RuN3F2 (space group P-1)
functional: ML-r²SCAN
high-frequency dielectric constant ε∞ (r2SCAN): 3.12

BaWHfN4 (space group P6_3)
functional: ML-r²SCAN
high-frequency dielectric constant ε∞ (r2SCAN): 5.41

BaBiO3 (space group P-3)
functional: ML-HSE06, on the structure from r2SCAN
electronic dielectric constant: 6.41

HfAg2GeO5 (space group P-1)
functional: ML-r²SCAN
high-frequency dielectric constant ε∞ (r2SCAN): 4.55

Nd4Hf3GeO14 (space group P4/mmm)
functional: ML-HSE
electronic dielectric constant: 4.08

MgCd2O3 (space group Cmc2_1)
functional: ML-r²SCAN
high-frequency dielectric constant ε∞ (r2SCAN): 4.22

MoO2(SO3)2 (space group P21/c)
functional: ML-HSE
electronic dielectric constant: 2.95

C2ThN2 (space group P-3m1)
functional: ML-HSE
electronic dielectric constant: 5.57

MgSrGeO4 (space group Pnma)
functional: ML-r²SCAN
high-frequency dielectric constant ε∞ (r2SCAN): 3.00

Ag4ZrTe4 (space group P-3m1)
functional: ML-r²SCAN
electronic dielectric constant: 12.1

BaBe3As8 (space group P41212)
functional: ML-r²SCAN
electronic dielectric constant: 10.8

C38H30Ge2O2Pt (space group P-1)
functional: ML-r2SCAN and r2SCAN+rVV10
electronic dielectric constant: 3.21